Within ML-DFT (r2SCAN), a pair of Ag_Ga and Ga_Ag antisite defects in BaAg2Ga2 (space group I4/mmm, No. 139) (charge: 0) is found to have an energy to exchange two nearby atoms of 0.01 eV.